Properties predicted by machine learning for materials that may not exist (not simulated directly)

According to ML-r²SCAN+rVV10, a Ce(001) coating on HfO2(−111) (baddeleyite type) (remark: this method failed a lab check) has a contact angle of 76 °.

According to ML-r²SCAN+rVV10, a Ga(010) coating on V-ended A15-structured V3Si(001) (remark: this method failed a lab check) has a contact angle of 0 °.

At the ML-r²SCAN+rVV10 level, a Sb(0001) coating on CuAl2-structured Ni2B(101) (remark: this method failed a lab check) shows a contact angle of 0 °.

According to ML-r²SCAN+rVV10, Cu3Au(111) on SrMoO3(110) (cubic perovskite structure) (remark: this method failed a lab check) has a contact angle of 98 °.